Properties predicted by machine learning.

[ML-r2SCAN+rVV10 with HSE06 band edges] ThTe (110)/BaZrN2 (001) interface (remark: this method failed a lab check): electron Schottky barrier = -0.18 eV
[ML-r2SCAN+rVV10] MnC4N2H4F2 (space group Cmmm): conduction-band effective mass = 3.2 mₑ
[ML-r2SCAN] rhombohedral PuAlIn3Pd4 (space group R3, rhombohedral), (21-31) surface: E_surf = 1.16 J/m²
[ML-r2SCAN] a-Zr-Nb-Ta-O (cation ratio Zr:Nb:Ta = 40:39:21) (remark: a learned potential made the glass): low-frequency dielectric constant = 21.8